Machine-learning estimates, not calculations

ML-r²SCAN+rVV10 run on barium triselenide (100) on KYS2(0001) finished: W_sep = 0.4 J/m^2
ML-r²SCAN+rVV10 run on copper gallium diselenide (110) on calcium sulfide (100) finished: W_sep = 0.56 J/m^2
ML-r²SCAN+rVV10 run on molybdenum disilicide (110) covered by zirconium(0001) (remark: this method has passed no lab check, and failed one on pairs that react) finished: W_sep = 3.99 J/m^2
ML-r²SCAN+rVV10 run on gold(100) on gallium antimonide (100) (remark: this method failed a lab check: work of separation) finished: W_sep = 1.62 J/m^2
ML-r²SCAN+rVV10 run on P6/mmm LaCu2(0001) on P6/mmm TaB2(10-11) finished: W_sep = 2.82 J/m^2
ML-r²SCAN+rVV10 run on Pnma Co2Si(100) on P21/m MoTe2(001) finished: W_sep = 1.72 J/m^2
ML-r²SCAN+rVV10 run on Nb(110) on PdSi(011) (MnP structure) (remark: this method has passed no lab check, and failed one on pairs that react) finished: W_sep = 3.57 J/m^2
ML-r²SCAN+rVV10 run on strontium bismuth tantalate (100) on neodymium oxychloride (001) finished: W_sep = 0.91 J/m^2
ML-r²SCAN+rVV10 run on zinc telluride (111)B on cubic copper(I) iodide (111)A finished: W_sep = 0.71 J/m^2
ML-r²SCAN+rVV10 run on Pd3Sn(111) on Ti6O(0001) finished: W_sep = 4.54 J/m^2
ML-r²SCAN+rVV10 run on cobalt digermanide (201) on dihafnium silicide (211) finished: W_sep = 3.21 J/m^2
ML-r²SCAN+rVV10 run on zirconium disilicide (010) on yttrium dihydride (111) finished: W_sep = 2.42 J/m^2
ML-r²SCAN+rVV10 run on P6/mmm YGa2(11-20) on R-3m Bi2Te2S(0001) (remark: this method failed a lab check: work of separation) finished: W_sep = 0.73 J/m^2
ML-r²SCAN+rVV10 run on Mo3Te4(10-11) on indium monotelluride (100) finished: W_sep = 0.5 J/m^2
ML-r²SCAN+rVV10 run on Fd-3m ZrW2(100) on Pm-3m NbIr3(100) finished: W_sep = 6.29 J/m^2
ML-r²SCAN+rVV10 run on zinc selenide (110) on Cu2CdSnTe4(101) finished: W_sep = 0.29 J/m^2
ML-r²SCAN+rVV10 run on iridium(111) on chromium tetraboride (100) finished: W_sep = 4.78 J/m^2
ML-r²SCAN+rVV10 run on LiGa(110) on yttrium dodecaboride (110) finished: W_sep = 2.47 J/m^2
ML-r²SCAN+rVV10 run on sodium chloride (110) on cubic zinc sulfide (110) finished: W_sep = 0.74 J/m^2
ML-r²SCAN+rVV10 run on molybdenum disilicide (101) on molybdenum diselenide (0001) (remark: this method failed a lab check: work of separation) finished: W_sep = 0.46 J/m^2
ML-r²SCAN+rVV10 run on P63/mmc Ru(0001) on P3221 CaIr2P2(10-10) (remark: this method failed a lab check: work of separation) finished: W_sep = 2.37 J/m^2
ML-r²SCAN+rVV10 run on terbium arsenide (100) on tetragonal germanium dioxide (100) (remark: this method failed a lab check: work of separation) finished: W_sep = 1 J/m^2
ML-r²SCAN+rVV10 run on cobalt aluminide (110) on BaAg5(0001) finished: W_sep = 2.38 J/m^2
ML-r²SCAN+rVV10 run on Ti5Si4(001) on V3B2(100) finished: W_sep = 5.04 J/m^2